ML estimates for real and hypothetical materials

At the ML-r2SCAN level, YMnScO4 (Pnma) shows a bulk modulus of 153 GPa.
At the ML-r2SCAN level, monoclinic Ga2InAs3 (No. 7) shows an energy of formation of -0.4 eV per atom.
At the ML-HSE06 level, SiPtS (Pnna) shows an electronic permittivity of 12.
At the ML-r2SCAN with HSE06 band edges level, the Li_{i} defect in triclinic WLi4O5 (No. 2) (in the growth that favours it most) (remark: further charges may be stable) shows a formation energy with Fermi level in mid gap of -0.5 eV.
According to ML-r2SCAN with HSE06's shift, a-SbSeS (atomic ratio Sb:Se:S = 13:80:7) (remark: a learned potential made the glass; this method failed a lab check) has an estimated Tauc gap of 1.3 eV.
According to ML-HSE06, ZrRuOsSi (P4/nmm) has an electronic permittivity of 21.
According to ML-r2SCAN with HSE06 band edges, the As_{Si} defect in tetragonal Cd2GeSiP4 (No. 82) (remark: further charges may be stable) has a transition level above valence band (0/-1) of 1.7 eV.
At the ML-r2SCAN with HSE06 band edges level, Ti3Au/AlGaN2(000-1) (remark: this method failed a lab check) shows an electron barrier of 1.4 eV.
According to ML-r2SCAN, cubic PdF2 (No. 205) has an estimated band gap of 1.3 eV.
At the ML-r2SCAN level, amorphous Mo46La37Ti17 (remark: a learned potential made the glass) shows a density of 7.3 g/cm³.
At the ML-r2SCAN+rVV10 with HSE06 band edges level, orthorhombic CsS(101) with a tetragonal MgF2(110) overlayer shows a valence offset (film less substrate) of -6.3 eV.
According to ML-r2SCAN+rVV10 with HSE06 band edges, SnS2 monolayer contacted by MoSi2(110) (remark: this method failed a lab check) has an electron barrier of 0.3 eV.
According to ML-r2SCAN+rVV10 with HSE06 band edges, monolayer α-In2Se3 (tetrahedral In down) on ZrSiS (remark: this method failed a lab check) has an electron barrier of 0.8 eV.
At the ML-r2SCAN on a learned potential's paths level, Ge_{i} diffusion in orthorhombic NiPtGe (No. 62) (path: the easiest) shows a migration barrier of 0.7 eV.
According to ML-r2SCAN, the (001) surface of tetragonal CdS2 (No. 113) has a surface energy of 0.2 J/m².
According to ML-HSE06 + spin-orbit coupling, an In0.5Al0.5As0.75Sb0.25/In0.75Al0.25As0.875Sb0.125 heterostructure, strained to In0.5625Al0.4375P (001) (remark: this method failed a lab check) has an electron barrier from the first layer into the second of -0.4 eV.
According to ML-r2SCAN+rVV10, monoclinic GaAlCa4Ge6 (No. 8) has an energy of formation of -0.5 eV per atom.
According to ML-r2SCAN, monoclinic AlAgGe2O6 (No. 15) has a mean electron mass of 0.4 electron masses.
According to ML-HSE06, monoclinic Si15O8N14 (No. 7) has an electronic permittivity of 3.2.
According to ML-r2SCAN, the (310) surface of cubic SnFeLa3 (No. 221) has a work function of 2.8 eV.
At the ML-r2SCAN+rVV10 level, the (0001) surface of rhombohedral SnBi2Se4 (No. 166) (from the bulk band edges) shows an ionization potential of 5.5 eV.
At the ML-r2SCAN level, the (111) surface of Mg3Co5Si18 (Pbam) shows a surface energy of 1.4 J/m².
According to ML-HSE06, monoclinic CoMoIO6 (No. 5) has an estimated band gap of 2.6 eV.
According to ML-r2SCAN, monoclinic CdCuAsPd3Ru (No. 8) has a resistivity at 300 K of 20 μΩ cm.
At the ML-r2SCAN+rVV10 level, ZrS3 monolayer contacted by TiN(100) shows a unrelaxed work of separation of 1.3 J/m².
According to ML-PBEsol+U, monoclinic Os2Ac5O12 (No. 12) has an electronic permittivity of 5.8.
According to ML-r2SCAN with HSE06 band edges, the Li_{Zn} defect in monoclinic Mo2ZnO7 (No. 4) (remark: further charges may be stable) has a transition level above valence band (+1/0) of 1.1 eV.
According to ML-HSE06, the (101) surface of tetragonal Sn2K2O3 (No. 134) (from the bulk band edges) has an ionization potential of 3.3 eV.
According to ML-r2SCAN with HSE06's shift, a-Al–Si–Hf–O–N (31.6 at.% Al, 7.6 at.% Si, 3 at.% Hf, 36.4 at.% O and 21.4 at.% N) (remark: a learned potential made the glass; this method failed a lab check) has an estimated Tauc gap of 4.6 eV.
At the ML-r2SCAN+rVV10 level, Y(0001) on SnO2(110) (rutile structure) (remark: this method failed a lab check) shows a work of separation of 4.4 J/m².
According to ML-r2SCAN+rVV10 with HSE06 band edges, vanadium incorporated on the Cu sublattice in tetragonal AlHg2CuSe4 (No. 82) (in the growth that favours it most) (remark: further charges may be stable) has a formation energy with Fermi level in mid gap of 0.8 eV.
According to ML-r2SCAN, a-SiO2/(Ge,Sc)O_x/a-HfO2 (Ge:Sc = 75:25 in the interlayer) (remark: a learned potential made the glass; this method failed a lab check; the HfO2 is largely crystalline) has a threshold shift of -0.07 V.